Rough figures, taken from calculations and perturbed at random.

The approximate r2SCAN prediction for the energy barrier for migration along [0 1 0] of vacancy-assisted diffusion of substitutional Al on Ga sites in β-gallia (C2/m, q = -3) (remark: r2SCAN's barrier changed by -0.31 eV from the smaller supercell to the larger, so it may not be converged in the cell's size) is about 2.01 eV.
At the approximate r²SCAN+rVV10 with HSE06 band edges level, the CBO (PbTiO3 relative to Cu2CdGeSe4) for a PbTiO3(100) (P4mm)/Cu2CdGeSe4(001) (I-42m) heterostructure is 1.52 eV.
The approximate HSE06 result for the E(0/+1) - E_VBM of the (Y_Ti–H_i) defect complex in anatase titania (I41/amd) is 0.3 eV.
Evaluating the E(-4/-3) - E_VBM for the (W_Hf–V_Zr) defect complex in ordered Hf0.5Zr0.5O2 (Pc, ordered alloy structure) (remark: a level of W_Hf–v_Zr may be missing) with approximate HSE06 gives about 4.41 eV.
Going by approximate r²SCAN+rVV10 with HSE06 band edges, the CBO (BaWO4 relative to Ag2ZnSnS4) for a BaWO4(001) (I41/a)/Ag2ZnSnS4(001) (I-42m) heterostructure should be 1.91 eV.
We report the approximate r²SCAN+rVV10 with HSE06 band edges electron Schottky barrier for the 1L-Bi2Te3/RuO2(110) interface (remark: this method failed a lab check: a barrier's change between two contacts, against spectra) as -0.5 eV.
For a system consisting of CdSe(10-10) covered by ZrSi (remark: this method failed a lab check: a barrier's change between two contacts on one III–V crystal; this method failed a lab check: a barrier's change between two nitrides or other such compounds on Si or Ge), the approximate r²SCAN with HSE06 band edges electron Schottky barrier is about -0.28 eV.
Going by approximate HSE06, the peak energy of the highest guest-atom jump for vacancy-assisted diffusion of substitutional Al on Zn sites in zinc(II) oxide (ZnO) (q = -1) should be about 2.1 eV.
At the approximate HSE06 level, the E_CBM - E(-1/0) for the (Mg_B–Si_B) defect complex in h-boron nitride (P63/mmc) (remark: the host may rearrange around Mg_B–Si_B(-1)) is about 1.55 eV.
For the energy barrier for migration along [0 0 1] of interstitial Fe diffusion in polar orthorhombic hafnium dioxide (Pca21, q = +3, unpaired electrons: 1) (remark: If the spin changes on the way, to 5 unpaired electrons, the barrier in r2SCAN could be as low as 2.20 eV; If the spin changes on the way, to 5 unpaired electrons, the barrier in HSE06 could be as low as 2.04 eV; If the spin changes on the way, to 3 unpaired electrons, the barrier in r2SCAN in the smaller cell could be as low as 2.30 eV), approximate r2SCAN yields about 3.1 eV.
This section concerns the (C_O–W_Hf) defect complex in monoclinic hafnium dioxide (P21/c) (remark: C_O–W_Hf(+5) has rearranged away from the named sites; C_O–W_Hf can rearrange into a lower defect), whose E_b (C_O^+3 + W_Hf^+2 -> (C_O–W_Hf)^+5, positive = bound) in approximate HSE06 is about 0.0 eV.
The entry for the (Sc_Hf–Cu_i) defect complex in monoclinic hafnium dioxide (P21/c) records the approximate HSE06 E_b (Fermi energy at mid-gap, positive = bound) as 0.7 eV.
For the CBO (CuAlS2 relative to Ba4As2O) for a CuAlS2(101) (I-42d)/Ba4As2O(101) (I4/mmm) heterostructure, the approximate r²SCAN+rVV10 with HSE06 band edges value is about -0.02 eV.
Evaluating the E_CBM - E(-2/-1) for Al on Si's site next to B on C's site in 3C-SiC (F-43m) with approximate HSE06 gives 0.23 eV.
